1. BaRuVO6 [P3]: ML-r2SCAN estimated E_g 1.25 eV
2. PbAu3Se4 [Pm-3m]: ML-r²SCAN+rVV10 estimated E_g 0.00 eV
3. Y5Ni4Mn5 [P4/n]: ML-r²SCAN+rVV10 estimated E_g 0.00 eV
4. Sc5Cr3N8 [R-3m]: ML-PBEsol estimated E_g 0.00 eV
5. ordered In0.6Ga0.4SbPd [P213]: ML-r2SCAN estimated E_g 0.00 eV
6. Ti2Mn3Si [P63/mmc]: ML-r2SCAN estimated E_g 0.00 eV
7. Cd5P2I4 [Pm]: ML-r²SCAN+rVV10 estimated E_g 1.58 eV
8. Mg2MnO4 [Cmmm]: ML-r²SCAN+U estimated E_g 2.87 eV
9. ScAg2BiSe4 [P2/m]: ML-r2SCAN estimated E_g 0.62 eV
10. Ba5Tb4Ga10 [Amm2]: ML-r2SCAN (remark: 4f levels left out) estimated E_g 0.00 eV
11. Nd3IrIn3Si2 [P-6m2]: ML-r2SCAN (remark: 4f levels left out) estimated E_g 0.00 eV
12. Na4Fe3AuI6Cl6 [P-421m]: ML-r2SCAN estimated E_g 0.69 eV